Properties predicted by machine learning for possibly hypothetical materials (not calculations):

At the ML-r2SCAN level, SrTa₂O₄ (space group Pmmn) shows a cohesive energy (E_coh) of 7.0 eV per atom.

According to ML-r2SCAN+rVV10, Na₆NbHg₂PoF₁₈ (space group P3m1) has a cohesive energy (E_coh) of 3.9 eV per atom.

According to ML-r2SCAN, Ag₂Pd₂Pt (space group Cmmm) has a cohesive energy (E_coh) of 4.0 eV per atom.

According to ML-r2SCAN, ordered Y₂PSe₀.₇₅S₀.₂₅ (space group R3̄m) has a cohesive energy (E_coh) of 5.6 eV per atom.

According to ML-r2SCAN, Zn2GaAlAs4 (space group I-42m) has a cohesive energy (E_coh) of 2.9 eV per atom.

At the ML-r2SCAN+rVV10 level, BAsO₃Te (space group P1) shows a cohesive energy (E_coh) of 4.9 eV per atom.

At the ML-r2SCAN level, Sn₂Si₂V₂O₁₃ (space group C222) shows a cohesive energy (E_coh) of 5.6 eV per atom.

At the ML-r2SCAN+rVV10 level, S8H12Br2Pt (space group C2/c) shows a cohesive energy (E_coh) of 3.0 eV per atom.

According to ML-r2SCAN+rVV10, Ca₄AsBr₅ (space group Immm) has a cohesive energy (E_coh) of 4.1 eV per atom.

According to ML-r2SCAN, Cr₄ZnSn (space group P4₂/mmc) has a cohesive energy (E_coh) of 3.0 eV per atom.

According to ML-r2SCAN, HfNiAu (space group Pnma) has a cohesive energy (E_coh) of 5.3 eV per atom.

At the ML-r2SCAN+rVV10 level, ordered Sr₂Zr₀.₅Ti₁.₅TeO₉ (space group P1̄) shows a cohesive energy (E_coh) of 5.9 eV per atom.

According to ML-r2SCAN, YTiAl2 (space group P63/mmc) has a cohesive energy (E_coh) of 4.4 eV per atom.

According to ML-r2SCAN+rVV10, LiICl₂ (space group R3̄m) has a cohesive energy (E_coh) of 2.6 eV per atom.

According to ML-r2SCAN+rVV10, K₂BiSeAs (space group P2₁/m) has a cohesive energy (E_coh) of 2.8 eV per atom.

According to ML-r2SCAN, Nb2CoGa8 (space group P4/mmm) has a cohesive energy (E_coh) of 3.9 eV per atom.